| Compound | Space group | Theory | Result |
|---|---|---|---|
| Yb3In4Sn | C2/m | ML-r2SCAN | shear wave velocity 1.78 km/s |
| Ir₂Ag₂Mg₆LaCa₈ | Immm, #71 | ML-r2SCAN | magnetic moment 0.001 Bohr magnetons per atom |
| C₁₆H₂₀NiO₁₀ | P1̄, #2 | ML-r²SCAN+rVV10 | Curie-Weiss temperature θCW -10 K |
| Mo₆AgTe₆ | C2/m, #12 | ML-r²SCAN+rVV10 | ρ·λ 73 ×10⁻¹⁶ Ω m² |
| Mo₄Ti₅Nb₂ | P3m1, #156 | ML-r2SCAN | DOS at EF 1.11 per eV per atom |
| BiAg₂LaS₄ | P321, #150 | ML-r²SCAN shifted to the HSE06 gap+SOC | double refraction for 589 nm light 0.27 |
| BaThHgBi2 | Cmc21 | ML-r²SCAN+rVV10 | density 9.4 g/cm3 |
| Ca₂AlO₅B | Pbam, #55 | ML-r²SCAN shifted to the HSE06 gap | Abbe number Vd 64 |